Estimated by a model fitted to DFT

| compound | functional | work of separation [J/m²] |
|---|---|---|
| CaCu5-type ThIr₅(112̄1) on a hexagonal Be(101̄1) substrate | estimated r²SCAN+rVV10 | 4.44 |
| P63/mmc MnAs(10-10) on P4/nmm Ta2Se(001) | estimated r²SCAN+rVV10 | 0.38 |
| hexagonal MoN(101̄0) on an orthorhombic PtGe₂(010) substrate | estimated r²SCAN+rVV10 | 2.61 |
| tetragonal Hf₂Si(101) on a monoclinic Ta₂Te₃(201̄) substrate | estimated r²SCAN+rVV10 | 1.36 |
| oP₁₀-CrB₄(101) on a cubic HfW₂(100) substrate | estimated r²SCAN+rVV10 | 5.55 |
| R-3m PdCoO2(0001) on P63/mmc Ho(10-10) | estimated r²SCAN+rVV10 | 5.95 |
| hexagonal Pt₂Si₃(0001) on an orthorhombic ZrPtGe(001) substrate | estimated r²SCAN+rVV10 | 3.32 |
| tetragonal CuAlS₂(110) on an orthorhombic LiC(101) substrate | estimated r²SCAN+rVV10 | 0.71 |